According to ML-r2SCAN meta-GGA, an AgNb gate electrode on a-HfSiO₄, with 7 interfacial O atoms per nm² (remark: a learned potential made the glass) has a work of adhesion Wad for rigid separation of 1.7 J m-2. At the ML-r2SCAN meta-GGA level, Ru3W on amorphous Al2O3 (remark: a learned potential made the glass) shows a work of adhesion Wad for rigid separation of 1.7 J m-2. At the ML-r2SCAN meta-GGA level, a CuBa gate electrode on a-Al₂O₃ (remark: a learned potential made the glass) shows a work of adhesion Wad for rigid separation of 2.0 J m-2. At the ML-r2SCAN meta-GGA level, a crystalline Ta₃ZrC₄ gate electrode on a-SiO₂ (remark: a learned potential made the glass) shows a work of adhesion Wad for rigid separation of 1.0 J m-2. According to ML-r2SCAN meta-GGA, a BTi gate electrode on a-ZrO₂ (remark: a learned potential made the glass) has a work of adhesion Wad for rigid separation of 3.9 J m-2. According to ML-r2SCAN meta-GGA, a largely disordered SrTa gate electrode on a-HfO₂ (remark: a learned potential made the glass) has a work of adhesion Wad for rigid separation of 3.2 J m-2. At the ML-r2SCAN meta-GGA level, a crystalline MgNb gate electrode on a-HfO₂, with 7 interfacial O atoms per nm² (remark: a learned potential made the glass) shows a work of adhesion Wad for rigid separation of 3.0 J m-2. At the ML-r2SCAN meta-GGA level, a crystalline W₃TiN₄ gate electrode on a-Al₂O₃, with 2 interfacial O atoms per nm² (remark: a learned potential made the glass) shows a work of adhesion Wad for rigid separation of 2.8 J m-2. At the ML-r2SCAN meta-GGA level, a Re₃Tc gate electrode on a-ZrO₂ (remark: a learned potential made the glass) shows a work of adhesion Wad for rigid separation of 2.8 J m-2. According to ML-r2SCAN meta-GGA, crystalline MoVN2 on amorphous HfO2 (remark: a learned potential made the glass) has a work of adhesion Wad for rigid separation of 2.0 J m-2. At the ML-r2SCAN meta-GGA level, Bi3Ir on amorphous ZrO2 (remark: a learned potential made the glass) shows a work of adhesion Wad for rigid separation of 0.1 J m-2. At the ML-r2SCAN meta-GGA level, GaMo on amorphous Al2O3 with 7 O/nm² between them (remark: a learned potential made the glass) shows a work of adhesion Wad for rigid separation of 2.1 J m-2. At the ML-r2SCAN meta-GGA level, a Ti₃Ga gate electrode on a-Al₂O₃, with 2 interfacial O atoms per nm² (remark: a learned potential made the glass) shows a work of adhesion Wad for rigid separation of 2.9 J m-2. According to ML-r2SCAN meta-GGA, Al3Pd on amorphous ZrO2 (remark: a learned potential made the glass) has a work of adhesion Wad for rigid separation of 2.0 J m-2. At the ML-r2SCAN meta-GGA level, Bi3Ni on amorphous SiO2 (remark: a learned potential made the glass) shows a work of adhesion Wad for rigid separation of 0.0 J m-2. According to ML-r2SCAN meta-GGA, a crystalline Zn₃Ru gate electrode on a-SiO₂ (remark: a learned potential made the glass) has a work of adhesion Wad for rigid separation of 0.4 J m-2. According to ML-r2SCAN meta-GGA, an AlHf gate electrode on a-HfO₂ (remark: a learned potential made the glass) has a work of adhesion Wad for rigid separation of 2.8 J m-2. According to ML-r2SCAN meta-GGA, a BeTa gate electrode on a-Al₂O₃, with 2 interfacial O atoms per nm² (remark: a learned potential made the glass) has a work of adhesion Wad for rigid separation of 2.8 J m-2. According to ML-r2SCAN meta-GGA, a Sr₃Ti gate electrode on a-SiO₂ (remark: a learned potential made the glass) has a work of adhesion Wad for rigid separation of 3.1 J m-2. At the ML-r2SCAN meta-GGA level, largely disordered Be on amorphous HfSiO4 (remark: a learned potential made the glass) shows a work of adhesion Wad for rigid separation of 1.9 J m-2. According to ML-r2SCAN meta-GGA, a crystalline HfIrC₂ gate electrode on a-HfO₂ (remark: a learned potential made the glass) has a work of adhesion Wad for rigid separation of 2.2 J m-2. At the ML-r2SCAN meta-GGA level, a crystalline NbLuN₂ gate electrode on a-HfO₂ (remark: a learned potential made the glass) shows a work of adhesion Wad for rigid separation of 2.4 J m-2. At the ML-r2SCAN meta-GGA level, a Ta₃Re gate electrode on a-ZrO₂ (remark: a learned potential made the glass) shows a work of adhesion Wad for rigid separation of 3.7 J m-2. At the ML-r2SCAN meta-GGA level, a Zr₃Zn gate electrode on a-ZrO₂ (remark: a learned potential made the glass) shows a work of adhesion Wad for rigid separation of 3.8 J m-2. According to ML-r2SCAN meta-GGA, Ir3Be on amorphous SiO2 (remark: a learned potential made the glass) has a work of adhesion Wad for rigid separation of 1.1 J m-2. At the ML-r2SCAN meta-GGA level, a crystalline Ir₃HfC₄ gate electrode on a-ZrO₂, with 4.5 interfacial O atoms per nm² (remark: a learned potential made the glass) shows a work of adhesion Wad for rigid separation of 3.5 J m-2. At the ML-r2SCAN meta-GGA level, a Nb₃Ru gate electrode on a-HfO₂ (remark: a learned potential made the glass) shows a work of adhesion Wad for rigid separation of 3.0 J m-2. At the ML-r2SCAN meta-GGA level, a Mn₃Mg gate electrode on a-Al₂O₃ (remark: a learned potential made the glass) shows a work of adhesion Wad for rigid separation of 1.7 J m-2. At the ML-r2SCAN meta-GGA level, a crystalline VC gate electrode on a-Al₂O₃ (remark: a learned potential made the glass) shows a work of adhesion Wad for rigid separation of 0.8 J m-2. At the ML-r2SCAN meta-GGA level, a crystalline MoTaN₂ gate electrode on a-HfSiO₄ (remark: a learned potential made the glass) shows a work of adhesion Wad for rigid separation of 0.9 J m-2. At the ML-r2SCAN meta-GGA level, a crystalline AlTc gate electrode on a-Al₂O₃ (remark: a learned potential made the glass) shows a work of adhesion Wad for rigid separation of 2.1 J m-2. At the ML-r2SCAN meta-GGA level, crystalline Hf3VN4 on amorphous SiO2 (remark: a learned potential made the glass) shows a work of adhesion Wad for rigid separation of 0.6 J m-2.